Ga1 Mn1 N1 Ni2 (space group Pmm2, #25) | ML-r²SCAN | maximum spin moment within an atomic sphere: 3.01 Bohr magnetons
Zn5Mn4Ga (space group Pmmm) | ML-r²SCAN | maximum spin moment within an atomic sphere: 3.80 Bohr magnetons
Ta3V2CrSe12 (space group P2/m) | ML-r2SCAN+rVV10 | maximum spin moment within an atomic sphere: 2.57 Bohr magnetons
Y2MoMnRh2C (space group Cm) | ML-r²SCAN | maximum spin moment within an atomic sphere: 3.15 Bohr magnetons
Ba3Ga2IrO9 (space group P-1) | ML-r2SCAN+U | maximum spin moment within an atomic sphere: 1.22 Bohr magnetons
Hf3 Ni1 P2 (space group Pmc2₁, #26) | ML-r²SCAN | maximum spin moment within an atomic sphere: 0.17 Bohr magnetons
Mo1 Rh3 Sn2 (space group R-3m, #166) | ML-r²SCAN | maximum spin moment within an atomic sphere: 0.70 Bohr magnetons
Pt4NiSi (space group P4/mcc) | ML-r²SCAN | maximum spin moment within an atomic sphere: 0.93 Bohr magnetons
Ca1 Fe1 In1 (space group P4/nmm, #129) | ML-r²SCAN | maximum spin moment within an atomic sphere: 2.85 Bohr magnetons
Cr1 Ni2 O6 Zr1 (space group I4/mmm, #139) | ML-r2SCAN+U | maximum spin moment within an atomic sphere: 1.82 Bohr magnetons
Ca1 La4 N2 Ni3 (space group Pnma, #62) | ML-r²SCAN | maximum spin moment within an atomic sphere: 0.24 Bohr magnetons
Ba2YbOs4O8 (space group Cmmm) | ML-r²SCAN | maximum spin moment within an atomic sphere: 0.49 Bohr magnetons
Cu3OPt5 (space group P-1) | ML-r²SCAN | maximum spin moment within an atomic sphere: 0.33 Bohr magnetons
BaFe14As3Pt6Au4 (space group P4/mmm) | ML-r²SCAN | maximum spin moment within an atomic sphere: 3.16 Bohr magnetons
MnNiGe4 (space group I4/mcm) | ML-r²SCAN | maximum spin moment within an atomic sphere: 3.36 Bohr magnetons
Zr4IrSnP2 (space group Pm) | ML-r²SCAN | maximum spin moment within an atomic sphere: 0.17 Bohr magnetons
Mo2 Re1 V1 (space group Immm, #71) | ML-r²SCAN | maximum spin moment within an atomic sphere: 0.54 Bohr magnetons
Ca1 Fe1 O4 Sn1 (space group P4₁22, #91) | ML-r2SCAN+U | maximum spin moment within an atomic sphere: 3.40 Bohr magnetons
La2 Mg4 Mn1 Pd3 (space group P-4m2, #115) | ML-r²SCAN | maximum spin moment within an atomic sphere: 4.11 Bohr magnetons
Co6 Cu3 Fe2 Hf6 (space group I4/mmm, #139) | ML-r²SCAN | maximum spin moment within an atomic sphere: 2.05 Bohr magnetons
In3Ag2NiCl9 (space group P-3m1) | ML-r2SCAN+U+rVV10 | maximum spin moment within an atomic sphere: 1.64 Bohr magnetons
B2 Mn1 Mo1 (space group Pmmn, #59) | ML-r²SCAN | maximum spin moment within an atomic sphere: 2.45 Bohr magnetons
MnSi (manganese silicide) (space group P6/mmm, #191) | ML-r²SCAN | maximum spin moment within an atomic sphere: 2.09 Bohr magnetons
Co1 Li1 O4 Pb1 (space group Imma, #74) | ML-r2SCAN+U | maximum spin moment within an atomic sphere: 2.05 Bohr magnetons